A fitted model's guesses for known or invented materials (not simulated directly):

In(101)/CaSb2O6(10-11) interface
functional: ML-r2SCAN+rVV10 with HSE06 band edges
remark: this method failed a lab check
Schottky barrier Φ_p: 4.03 eV

R-3m Bi(01-12) on Pnma LaInO3(001)
functional: ML-r2SCAN+rVV10 with HSE06 band edges
remark: this method failed a lab check
Schottky barrier Φ_p: 2.61 eV

TiIr3(110)/HfGeTe4(010) interface
functional: ML-r2SCAN+rVV10 with HSE06 band edges
remark: this method failed a lab check
Schottky barrier Φ_p: 0.36 eV

δ-NbN(100)/orthorhombic PbI2(100) interface
functional: ML-r2SCAN+rVV10 with HSE06 band edges
remark: this method failed a lab check
Schottky barrier Φ_p: 2.19 eV